Surrogate-model predictions

{"compound": "hexagonal WSe2 (tungsten selenide)", "space_group": "P63/mmc, no. 194", "system": "diffusion of interstitial Fe, bulk 2H, +1 charge state", "method": "ML-estimated HSE06", "migration barrier [eV]": 0.67}
{"compound": "zinc-blende SiGe", "space_group": "F-43m", "system": "B on Si's site next to interstitial Fe, an ordered alloy", "method": "ML-HSE06", "pairing energy for B_Si⁻ + Fe_i⁺ + h⁺ -> (B_Si–Fe_i)⁺ (isolated defects minus complex) [eV]": 0.54}
{"compound": "ferroelectric orthorhombic HfO2", "system": "Si_Hf–W_Hf center", "method": "ML-estimated HSE06", "pairing energy for Si_Hf²⁻ + W_Hf⁻ -> (Si_Hf–W_Hf)³⁻ (isolated defects minus complex) [eV]": 0.04}
{"compound": "wurtzite AlN", "system": "Nb_Al–Zr_Al center", "method": "ML-predicted HSE06", "pairing energy for n-type limit, EF = Ec (isolated defects minus complex) [eV]": 1.3}
{"compound": "diamond cubic Si", "space_group": "Fd-3m, no. 227", "system": "Mn_i–Mn_i center", "method": "ML-HSE06", "pairing energy for Mn_i⁰ + Mn_i⁰ -> (Mn_i–Mn_i)⁰ (isolated defects minus complex) [eV]": 1.13}
{"compound": "wurtzite GaN", "space_group": "P63mc, no. 186", "system": "Cr_i–H_i center", "method": "ML-HSE06", "pairing energy for Cr_i⁺ + H_i⁻ -> (Cr_i–H_i)⁰ (isolated defects minus complex) [eV]": 1.55}
{"compound": "bromellite (BeO)", "system": "B_Be–W_Be center", "method": "ML-predicted HSE06", "pairing energy for p-type limit, EF = Ev (isolated defects minus complex) [eV]": -1.8}
{"compound": "ZnTe", "space_group": "F-43m", "system": "H migration by the interstitial mechanism, zinc-blende, charge +1", "method": "estimated HSE06", "migration barrier [eV]": 0.54}
{"compound": "bixbyite In2O3", "space_group": "Ia-3", "system": "Be on In's site next to Li on In's site", "method": "ML-estimated HSE06", "remark": "shallow levels aren't counted", "transition level ε(0/-) measured down from the CBM [eV]": 1.4}
{"compound": "cassiterite (SnO2)", "system": "Ba_Sn–Co_i center", "method": "ML-HSE06", "remark": "shallow levels aren't counted", "transition level ε(3+/2+) measured from the VBM [eV]": 0.08}
{"compound": "trigonal La2O3 (lanthanum oxide)", "space_group": "P-3m1, no. 164", "system": "diffusion of interstitial Nb, hexagonal, +2 charge state", "method": "surrogate r²SCAN", "migration barrier [eV]": 1.8}
{"compound": "alpha-Al2O3", "system": "La_Al–Co_i center", "method": "ML-estimated HSE06", "pairing energy for n-type limit, EF = Ec (isolated defects minus complex) [eV]": 0.65}